Ag3Sn(100) grown on Ca2Si(001); ML-r²SCAN+rVV10 (remark: this method failed a lab check); work of separation W_sep: 1.4 J/m2
Ti3Al(0001) grown on Sr2Si(100), coincidence cell 2; ML-r²SCAN+rVV10 (remark: this method failed a lab check); work of separation W_sep: 1.5 J/m2
R-3 CaPdF6(01-12) on Cmc21 Si2N2O(110); ML-r²SCAN+rVV10 (remark: this method failed a lab check); work of separation W_sep: 1.6 J/m2
NbSe2(0001) grown on CdBr2(0001) [4H polytype]; ML-r²SCAN+rVV10 (remark: this method failed a lab check); work of separation W_sep: 0.2 J/m2
Cmc21 Si2N2O(110) on Imm2 SrSi6N8(010); ML-r²SCAN+rVV10 (remark: this method failed a lab check); work of separation W_sep: 2.8 J/m2
trigonal GeO2(01-11) grown on Ca2Ge(001); ML-r²SCAN+rVV10 (remark: this method failed a lab check); work of separation W_sep: 2.7 J/m2
Sr2Si(100) grown on TaBS4(110) (I4_1/amd); ML-r²SCAN+rVV10 (remark: this method failed a lab check); work of separation W_sep: 1.1 J/m2
In(101) grown on KBr(100); ML-r²SCAN+rVV10 (remark: this method failed a lab check); work of separation W_sep: 0.3 J/m2
YCo5(0001) grown on La4Ti3O12(0001); ML-r²SCAN+rVV10 (remark: this method failed a lab check); work of separation W_sep: 1.9 J/m2
P4/mbm Ta3B2(100) on Fm-3m K2PtCl6(100); ML-r²SCAN+rVV10 (remark: this method failed a lab check); work of separation W_sep: 1.3 J/m2
Al(111) grown on InGaSb2(100) [zincblende (110)]; ML-r²SCAN+rVV10 (remark: this method failed a lab check); work of separation W_sep: 0.9 J/m2
Nb2Se3(10-1) grown on WO3(001); ML-r²SCAN+rVV10 (remark: this method failed a lab check); work of separation W_sep: 0.5 J/m2
TbMg(100) grown on YOF(0001); ML-r²SCAN+rVV10 (remark: this method failed a lab check); work of separation W_sep: 0.6 J/m2
Y2MoO6(100) grown on MoC(11-20), coincidence cell 3; ML-r²SCAN+rVV10 (remark: this method failed a lab check); work of separation W_sep: 2.0 J/m2
Sr2ZnN2(001) grown on Ge(100), coincidence cell 2; ML-r²SCAN+rVV10 (remark: this method failed a lab check); work of separation W_sep: 1.3 J/m2
LaGa2(0001) grown on ScN(100); ML-r²SCAN+rVV10 (remark: this method failed a lab check); work of separation W_sep: 1.5 J/m2
tetragonal YSi2(103) grown on monoclinic Ga2O3(100); ML-r²SCAN+rVV10 (remark: this method failed a lab check); work of separation W_sep: 0.7 J/m2
Ti5Si3(10-10) grown on NbO(110), coincidence cell 3; ML-r²SCAN+rVV10 (remark: this method failed a lab check); work of separation W_sep: 3.5 J/m2
Na(110) grown on Ag2GeO3(001); ML-r²SCAN+rVV10 (remark: this method failed a lab check); work of separation W_sep: 2.1 J/m2
Pm-3m NbRh3(111) on P-3m1 Er2O2Se(0001), fit 2; ML-r²SCAN+rVV10 (remark: this method failed a lab check); work of separation W_sep: 1.8 J/m2
Ga2AsP(100) [zincblende (110)] grown on hexagonal GaN(11-20), coincidence cell 2; ML-r²SCAN+rVV10 (remark: this method failed a lab check); work of separation W_sep: 1.3 J/m2
P63mc MoN(10-10) on P-4m2 InGaP2(112) [zincblende (110)]; ML-r²SCAN+rVV10 (remark: this method failed a lab check); work of separation W_sep: 1.7 J/m2
P63/mmc Ti3SiC2(0001) on P63mc BeO(0001)A; ML-r²SCAN+rVV10 (remark: this method failed a lab check); work of separation W_sep: 2.9 J/m2
TiO2(112) (I4_1/amd) grown on MgO2H2(0001); ML-r²SCAN+rVV10 (remark: this method failed a lab check); work of separation W_sep: 0.3 J/m2